Surrogate-model predictions for materials that may not exist (not calculations).

InAs/In0.25Al0.3125Ga0.4375As interface on a (001) InP substrate; ML-HSE06+SOC (remark: this method failed a lab check); valence-band offset (InAs minus In0.25Al0.3125Ga0.4375As): 0.22 eV
Al0.25In0.75P/MgS interface on a (110) Ge substrate; ML-HSE06+SOC (remark: this method failed a lab check); valence-band offset (In0.75Al0.25P minus MgS): 2.20 eV
Ga0.4375In0.5625As/AlSb interface on a (001) InP substrate; ML-HSE06+SOC (remark: this method failed a lab check); valence-band offset (In0.5625Ga0.4375As minus AlSb): -0.43 eV
Cd0.625Zn0.375Se/Hg0.375Zn0.625S0.3125Te0.6875 interface on a (001) Zn0.625Cd0.375Se substrate; ML-HSE06+SOC (remark: this method failed a lab check); valence-band offset (Zn0.375Cd0.625Se minus Hg0.375Zn0.625S0.3125Te0.6875): -0.86 eV
Ga0.4375In0.5625As/AlSb0.625P0.375 interface on a (110) GaAs substrate; ML-HSE06+SOC (remark: this method failed a lab check); valence-band offset (In0.5625Ga0.4375As minus AlP0.375Sb0.625): -0.04 eV
GaAs/In0.5Al0.25Ga0.25As interface on a (001) InP substrate; ML-HSE06+SOC (remark: this method failed a lab check); valence-band offset (GaAs minus In0.5Al0.25Ga0.25As): 0.31 eV
AlSb0.4375As0.5625/Cd0.5Zn0.5Se interface on a (110) InP substrate; ML-HSE06+SOC (remark: this method failed a lab check); valence-band offset (AlAs0.5625Sb0.4375 minus Zn0.5Cd0.5Se): 0.99 eV
In0.25Ga0.75P/In0.1875Al0.8125As0.375P0.3125Sb0.3125 on InP(001); ML-HSE06+SOC (remark: this method failed a lab check); valence-band offset (In0.25Ga0.75P minus In0.1875Al0.8125As0.375P0.3125Sb0.3125): -0.03 eV
Si0.65625Ge0.21875Sn0.125/InP0.75As0.25 interface on a (001) In0.3125Al0.6875As substrate; ML-HSE06+SOC (remark: this method failed a lab check); valence-band offset (Si0.65625Ge0.21875Sn0.125 minus InAs0.25P0.75): 0.42 eV
In0.75Al0.1875Ga0.0625As0.75Sb0.25/AlSb interface on a (001) InP substrate; ML-HSE06+SOC (remark: this method failed a lab check); valence-band offset (In0.75Al0.1875Ga0.0625As0.75Sb0.25 minus AlSb): -0.14 eV
In0.125Ga0.875As0.9375P0.0625/GaSb0.6875As0.3125 interface on a (110) GaP0.25Sb0.75 substrate; ML-HSE06+SOC (remark: this method failed a lab check); valence-band offset (In0.125Ga0.875As0.9375P0.0625 minus GaAs0.3125Sb0.6875): -0.38 eV
Ga0.875Al0.125Sb/Al0.9375In0.0625Sb interface on a (110) InP0.5625Sb0.4375 substrate; ML-HSE06+SOC (remark: this method failed a lab check); valence-band offset (Al0.125Ga0.875Sb minus In0.0625Al0.9375Sb): 0.37 eV
Ga0.875In0.125As/AlP0.875As0.125 interface on a (110) GaAs substrate; ML-HSE06+SOC (remark: this method failed a lab check); valence-band offset (In0.125Ga0.875As minus AlAs0.125P0.875): 0.94 eV
InAs/Hg0.3125Zn0.125Cd0.375Mg0.1875Se interface on a (001) GaSb substrate; ML-HSE06+SOC (remark: this method failed a lab check); valence-band offset (InAs minus Hg0.3125Zn0.125Cd0.375Mg0.1875Se): 0.63 eV
Ga0.8125In0.1875P/Al0.5625Ga0.4375As0.9375P0.0625 interface on a (110) GaAs0.5625Sb0.4375 substrate; ML-HSE06+SOC (remark: this method failed a lab check); valence-band offset (In0.1875Ga0.8125P minus Al0.5625Ga0.4375As0.9375P0.0625): -0.01 eV
InP0.75As0.25/In0.375Al0.4375Ga0.1875As interface on a (001) InP substrate; ML-HSE06+SOC (remark: this method failed a lab check); valence-band offset (InAs0.25P0.75 minus In0.375Al0.4375Ga0.1875As): -0.09 eV
In0.9375Ga0.0625As0.75P0.25/In0.5Ga0.5As0.5625Sb0.4375 interface on a (001) InP substrate; ML-HSE06+SOC (remark: this method failed a lab check); valence-band offset (In0.9375Ga0.0625As0.75P0.25 minus In0.5Ga0.5As0.5625Sb0.4375): -0.51 eV
GaP/Al0.75Ga0.25As0.5625P0.4375 interface on a (001) GaAs substrate; ML-HSE06+SOC (remark: this method failed a lab check); valence-band offset (GaP minus Al0.75Ga0.25As0.5625P0.4375): 0.29 eV
In0.1875Ga0.8125N/Al0.1875Ga0.8125N on GaN(0001); ML-HSE06+SOC (remark: this method failed a lab check); valence-band offset (In0.1875Ga0.8125N minus Al0.1875Ga0.8125N): 0.37 eV
Ga0.6875In0.3125N/Ga0.9375In0.0625N interface on a (0001) GaN substrate; ML-HSE06+SOC (remark: this method failed a lab check); valence-band offset (In0.3125Ga0.6875N minus In0.0625Ga0.9375N): 0.30 eV
GaSb0.1875P0.8125/GaSb0.375P0.625 interface on a (001) GaAs substrate; ML-HSE06+SOC (remark: this method failed a lab check); valence-band offset (GaP0.8125Sb0.1875 minus GaP0.625Sb0.375): -0.25 eV
Ge/Al0.6875Ga0.3125As on Si0.03Ge0.97(001); ML-HSE06+SOC (remark: this method failed a lab check); valence-band offset (Ge minus Al0.6875Ga0.3125As): 1.01 eV
InAs/In0.25Al0.25Ga0.5As on In0.75Al0.25As(001); ML-HSE06+SOC (remark: this method failed a lab check); valence-band offset (InAs minus In0.25Al0.25Ga0.5As): 0.04 eV
GaP/InSb0.5625P0.4375 interface on a (001) GaAs substrate; ML-HSE06+SOC (remark: this method failed a lab check); valence-band offset (GaP minus InP0.4375Sb0.5625): -1.14 eV